Compound, Theory, Remark, Effective metal work function [eV]
AuCa on amorphous ZrO2 with 4.5 O/nm² between them, ML-DFT (r2SCAN), a learned potential made the glass; this method failed a lab check, 3.78
"Al2O3 covered by crystalline Sr, interfacial oxygen 2 nm⁻²", ML-DFT (r2SCAN), a learned potential made the glass; this method failed a lab check, 3.15
"HfO2 covered by crystalline Mo3ScN4, interfacial oxygen 2 nm⁻²", ML-DFT (r2SCAN), a learned potential made the glass; this method failed a lab check, 4.43
HfO2 covered by ScTi, ML-DFT (r2SCAN), a learned potential made the glass; this method failed a lab check, 3.38
SiO2 covered by crystalline HfNbC2, ML-DFT (r2SCAN), a learned potential made the glass; this method failed a lab check, 3.88
ZrO2 covered by crystalline W3TaC4, ML-DFT (r2SCAN), a learned potential made the glass; this method failed a lab check, 4.04
"HfSiO4 covered by Fe3Y, interfacial oxygen 7 nm⁻²", ML-DFT (r2SCAN), a learned potential made the glass; this method failed a lab check, 3.95
ZrO2 covered by BeV, ML-DFT (r2SCAN), a learned potential made the glass; this method failed a lab check, 3.89
SiO2 covered by ReOs, ML-DFT (r2SCAN), a learned potential made the glass; this method failed a lab check, 4.44
HfSiO4 covered by CaMn, ML-DFT (r2SCAN), a learned potential made the glass; this method failed a lab check, 3.67
ZrO2 covered by crystalline WOs, ML-DFT (r2SCAN), a learned potential made the glass; this method failed a lab check, 4.25
Al2O3 covered by largely disordered AlHf, ML-DFT (r2SCAN), a learned potential made the glass; this method failed a lab check, 3.63
"HfSiO4 covered by Ni3Fe, interfacial oxygen 2 nm⁻²", ML-DFT (r2SCAN), a learned potential made the glass; this method failed a lab check, 4.91
"Al2O3 covered by crystalline ZrNbN2, interfacial oxygen 4.5 nm⁻²", ML-DFT (r2SCAN), a learned potential made the glass; this method failed a lab check, 4.88
crystalline AlNb on amorphous Al2O3, ML-DFT (r2SCAN), a learned potential made the glass; this method failed a lab check, 3.86
crystalline HfV on amorphous HfO2 with 4.5 O/nm² between them, ML-DFT (r2SCAN), a learned potential made the glass; this method failed a lab check, 3.53
"ZrO2 covered by crystalline W3Ta, interfacial oxygen 2 nm⁻²", ML-DFT (r2SCAN), a learned potential made the glass; this method failed a lab check, 3.95
SiO2 covered by Re3Co, ML-DFT (r2SCAN), a learned potential made the glass; this method failed a lab check, 4.35
HfO2 covered by crystalline NiRh, ML-DFT (r2SCAN), a learned potential made the glass; this method failed a lab check, 4.79
Al2O3 covered by Re3Pb, ML-DFT (r2SCAN), a learned potential made the glass; this method failed a lab check, 4.45
"Al2O3 covered by crystalline Ir3Ni, interfacial oxygen 7 nm⁻²", ML-DFT (r2SCAN), a learned potential made the glass; this method failed a lab check, 6.37
"HfSiO4 covered by crystalline Zr, interfacial oxygen 7 nm⁻²", ML-DFT (r2SCAN), a learned potential made the glass; this method failed a lab check, 3.92
crystalline Nb3YN4 on amorphous HfO2 with 2 O/nm² between them, ML-DFT (r2SCAN), a learned potential made the glass; this method failed a lab check, 4.16
SiO2 covered by TaZr, ML-DFT (r2SCAN), a learned potential made the glass; this method failed a lab check, 3.72